Machine-learning estimates.

- BiIn$_{3}$S$_{4}$ in Cc, Pb at the Bi position (Pb$_\text{Bi}$), Δμ at the growth limit of lowest defect ΔH$_{f}$: ML-r2SCAN+rVV10 with HSE06 band edges (remark: further charges may be stable) defect formation energy E^f for a mid-gap Fermi level 0.01 eV
- Ba$_{2}$Mg(BO$_{3}$)$_{2}$ in R$\bar{3}$m, Cs at the Ba position (Cs$_\text{Ba}$), Δμ at the growth limit of lowest defect ΔH$_{f}$: ML-r2SCAN with HSE06 band edges (remark: further charges may be stable) defect formation energy E^f for a mid-gap Fermi level -0.54 eV
- TiO$_{2}$ in Pbca, Al at the Ti position (Al$_\text{Ti}$): an ML model of the study of a defect (r2SCAN, against HSE06's band edges) (remark: further charges may be stable) defect formation enthalpy at mid-gap E$_{F}$ under the growth conditions most favourable to the defect 0.52 eV
- SrZn$_{2}$Si$_{2}$O$_{7}$ in Cmcm, Li at the Zn position (Li$_\text{Zn}$), Δμ at the growth limit of lowest defect ΔH$_{f}$: ML-r2SCAN with HSE06 band edges (remark: further charges may be stable) defect formation energy E^f for a mid-gap Fermi level 0.52 eV